Wherever a method is named below, the value is a machine-learned estimate of what it would give, not a calculation or measurement. Some random noise has been added.

Next is the Ba(110)/B-ended aluminium diboride-type VB2(0001) junction incorporating N at an areal density of 2.0 nm^-2 (remark: this method has passed no lab check, and failed one on pairs that react), where ML-estimated r2SCAN+rVV10 puts the relaxed work of separation (cost per unit area of detaching the film, with the impurity on the more favourable face) at about 2.3 J/m².
The ML-estimated r2SCAN relaxed interfacial work of separation for In(101)/ZrSi2(001) (C49 structure) with an amount of B equivalent to 0.55 ML between film and substrate (remark: not checked against measurements) is 0.9 J/m2.
System: CrB-type TaB(111) coated with Zn(0001), with Mn impurities at 1.4e15 cm⁻² at the boundary (remark: not checked against measurements); functional: ML-estimated r2SCAN; film-substrate work of separation (including relaxation, with the impurity remaining on the surface where it is more stable): 3.42 J/m².
The predicted relaxed interfacial work of separation for the interface between Co(0001) and Pt-ended PtCoO2(0001) (delafossite structure) containing 6.3 atoms/nm² of C (remark: not checked against measurements), using ML-estimated r2SCAN, is 4.86 J/m².
For the relaxed work of adhesion of Ta(110) deposited over Ti at 9.2 atoms per nm² on Ti5Si3(10-10) (Mn5Si3 structure) (remark: not checked against measurements), ML-estimated r2SCAN yields about 3.6 J/m2.
In the case of In(101) on δ-MoN-type MoN(0001) with S at a dose of 1.1e15 cm^-2 between them (remark: not checked against measurements), the relaxed separation work (lower of the values for leaving the impurity on the film or on the substrate) from ML-estimated r2SCAN is 1.11 J/m².
In ML-estimated r2SCAN+rVV10, the relaxed work of separation (cost per unit area of detaching the film, with the impurity on the more favourable face) associated with the Na(110)/B-ended TiB2(0001) (aluminium diboride structure) junction incorporating 1.3e15 atoms/cm² of B (remark: this method has passed no lab check, and failed one on pairs that react) is 1.3 J/m².
